Surrogate-model predictions

ZnSe, complex formed by a Se monovacancy and Sc at the Zn position by surrogate HSE -> binding energy E_b ((Sc_Zn-V_Se) (q = +3) formed from Sc_Zn (q = +1) + V_Se (q = +2), isolated defects minus complex) -0.79 eV
GaP, Se–vacancy pair moving on the P sublattice, q = +2 by ML-estimated HSE -> migration barrier 2.83 eV
wurtzite ZnO in P63mc, interstitial Fe next to interstitial Zn by surrogate HSE -> binding energy E_b ((Fe_i-Zn_i) (q = +4) formed from Fe_i (q = +2) + Zn_i (q = +2), isolated defects minus complex) -1.37 eV
diamond-cubic C in Fd-3m, As–vacancy pair moving on the C sublattice, q = -1 by ML-r²SCAN -> migration barrier 8.46 eV
α-quartz SiO2 in P3221, complex formed by Li at an interstitial site and Be at the Si position by estimated HSE -> binding energy E_b ((Be_Si-Li_i) (q = -1) formed from Be_Si (q = -2) + Li_i (q = +1), isolated defects minus complex) 3.12 eV
β-Ga2O3 in C2/m, complex formed by Si at the Ga position and Na at the Ga position by ML-HSE (remark: shallow levels aren't counted) -> charge-state transition level (+1/0) referenced to the VBM 0.87 eV
4H-SiC in P63mc, Mn diffusing interstitially, q = +2 by estimated r²SCAN -> migration barrier 2.9 eV
MgO, complex formed by Li at an interstitial site and H at an interstitial site by ML-HSE -> binding energy E_b (E_F = E_v + E_g/2, isolated defects minus complex) -0.22 eV
2H-WSe2, complex formed by C at an interstitial site and C at the W position by surrogate HSE -> binding energy E_b (E_F = E_v + E_g/2, isolated defects minus complex) 3.3 eV
polar orthorhombic HfO2 in Pca21, vanadium diffusing interstitially, q = +1 by ML-predicted r²SCAN -> migration barrier 2.4 eV
hexagonal La2O3 in P-3m1, interstitial C next to interstitial O by estimated HSE (remark: shallow levels aren't counted) -> charge-state transition level (+2/0) referenced to the VBM 3.15 eV
baddeleyite (ZrO2), complex formed by an O monovacancy and S at the O position by estimated HSE -> binding energy E_b (E_F = E_v + E_g/2, isolated defects minus complex) 1.05 eV
diamond-cubic Ge in Fd-3m, Zn on Ge's site next to interstitial Cr by estimated HSE -> binding energy E_b (neutral defects, isolated defects minus complex) 2.3 eV
HfZrO4 in Pc, complex formed by Mg at the Zr position and Al at the Zr position, an ordered alloy by ML-estimated HSE -> binding energy E_b ((Al_Zr-Mg_Zr) (q = -3) formed from Al_Zr (q = -1) + Mg_Zr (q = -2), isolated defects minus complex) -0.08 eV
beta-Si3N4 in P63/m, Ge on Si's site next to interstitial vanadium (V, which isn't a vacancy) by estimated HSE (remark: shallow levels aren't counted) -> acceptor ionization energy (0/-1) 4.14 eV
rutile GeO2 in P42/mnm, Ga on Ge's site next to Li on Ge's site by surrogate HSE -> binding energy E_b ((Ga_Ge-Li_Ge) (q = -1) formed from Ga_Ge (q = -1) + Li_Ge (q = 0), isolated defects minus complex) 0.36 eV
h-BN in P63/mmc, complex formed by K at an interstitial site and Cu at an interstitial site by ML-estimated HSE (remark: shallow levels aren't counted) -> charge-state transition level (+1/0) referenced to the VBM 3.01 eV
alpha-Al2O3, complex formed by an O interstitial and Na at the Al position by ML-predicted HSE -> binding energy E_b ((Na_Al-O_i) (q = +2) formed from Na_Al (q = +1) + O_i (q = +1), isolated defects minus complex) 1.32 eV
zinc-blende SiGe in F-43m, interstitial Cu next to interstitial Cu, an ordered alloy by ML-predicted HSE (remark: shallow levels aren't counted) -> charge-state transition level (+2/0) referenced to the VBM 0.51 eV
GaSb, Ti diffusing interstitially, q = +1 by ML-predicted r²SCAN -> migration barrier 1.34 eV
SnO in P4/nmm, Pt migration by the interstitial mechanism, tetragonal, charge 0 by estimated HSE -> migration barrier 0.82 eV
InGaZnO4 in P2/m, Hf on Zn's site next to interstitial F, an ordered alloy by ML-estimated HSE (remark: shallow levels aren't counted) -> charge-state transition level (+2/+1) referenced to the VBM 0.24 eV
GaN, complex formed by Ca at the Ga position and C at the N position by ML-predicted HSE (remark: shallow levels aren't counted) -> charge-state transition level (-1/-2) referenced to the VBM 2.37 eV
fluorite CaF2, complex formed by Cl at the F position and Be at the Ca position by ML-predicted HSE (remark: shallow levels aren't counted) -> charge-state transition level (+2/+1) referenced to the VBM 1.44 eV